Machine-learning estimates, not calculations

NbGe₂ (0001)/hexagonal C (0001) interface; surrogate r²SCAN+rVV10; W_sep: 0.54 J m-2
In (001)/Ba₂ZnBi₂ (010) interface; surrogate r²SCAN+rVV10 (remark: this method failed a lab check: work of separation); W_sep: 0.8 J m-2
TaAs (001)/Nb₃Al₂C (100) interface; surrogate r²SCAN+rVV10; W_sep: 3.86 J m-2
cubic TaN (100)/Ti₃AlC (100) interface; surrogate r²SCAN+rVV10; W_sep: 3.33 J m-2
TiB₂ (101̄1)/PtSi (101) interface; surrogate r²SCAN+rVV10; W_sep: 3.04 J m-2
MnBi (101̄0)/RbGeI₃ (110) interface; surrogate r²SCAN+rVV10 (remark: this method failed a lab check: work of separation); W_sep: 0.47 J m-2
PtSn (101̄0)/Ni₃S₂ (101̄1) interface; surrogate r²SCAN+rVV10; W_sep: 1.21 J m-2
BaAgP (101̄0)/ε-GaSe (0001) interface; surrogate r²SCAN+rVV10; W_sep: 0.33 J m-2
I4/mmm NbPd3(101) on P4/mmm TiAl(001); surrogate r²SCAN+rVV10; W_sep: 4.44 J m-2
Im-3m Li(100) on Fm-3m HoS(100); surrogate r²SCAN+rVV10; W_sep: 0.96 J m-2
TiRe (100)/YH₂ (111) interface; surrogate r²SCAN+rVV10; W_sep: 3.08 J m-2
W₂C (010)/SnSe (100) (Pnma) interface; surrogate r²SCAN+rVV10 (remark: this method failed a lab check: work of separation); W_sep: 2.08 J m-2
Pm-3n Nb3Au(110) on F-43m CdS(110); surrogate r²SCAN+rVV10 (remark: this method failed a lab check: work of separation); W_sep: 2.56 J m-2
P63/mmc MnSb(10-10) on R-3m B6P(10-11); surrogate r²SCAN+rVV10 (remark: this method failed a lab check: work of separation); W_sep: 2.13 J m-2
Cu (111)–fluorite-structured CeO₂ (111) interface; surrogate r²SCAN+rVV10 (remark: this method failed a lab check: a work of adhesion's change between two substrates); W_sep: 1.4 J m-2
LuPd (100)/Ba₃SiO₅ (001) interface; surrogate r²SCAN+rVV10 (remark: this method failed a lab check: work of separation); W_sep: 1.28 J m-2
WB (001)/VP (101̄0) interface; surrogate r²SCAN+rVV10; W_sep: 3.87 J m-2
YbSi₂ (112̄0)/Ta₃Al₂C (100) interface; surrogate r²SCAN+rVV10; W_sep: 2.92 J m-2
Ti₂InN (101̄0)/BaMg₂Bi₂ (101̄1) interface; surrogate r²SCAN+rVV10 (remark: this method failed a lab check: work of separation); W_sep: 0.9 J m-2
P63/mmc Hf(0001) on F-43m LiZnP(110); surrogate r²SCAN+rVV10 (remark: this method failed a lab check: work of separation); W_sep: 2.48 J m-2
P63mc MoN(10-11) on Fd-3m PrPt2(110); surrogate r²SCAN+rVV10; W_sep: 3.23 J m-2
La (001)–CrB-structured VB (111) interface; surrogate r²SCAN+rVV10 (remark: this method has passed no lab check, and failed one on pairs that react); W_sep: 2.89 J m-2
Ga (010)–β-NaFeO2-structured LiGaO₂ (010) interface; surrogate r²SCAN+rVV10 (remark: this method failed a lab check: a work of adhesion's change between two substrates); W_sep: 1.25 J m-2
Zr(0001) on Ti5Si3(10−10) (Mn5Si3 structure); surrogate r²SCAN+rVV10 (remark: this method has passed no lab check, and failed one on pairs that react); W_sep: 3.82 J m-2